Predictions of a model fitted to DFT for real and hypothetical materials

With ML-r2SCAN, we obtain for Ni3Pd4 (I4/mmm) a Young modulus of 197 GPa. Calculations on NiPt3Sb4 (P-3m1) with ML-PBEsol yield a Young modulus of 109 GPa.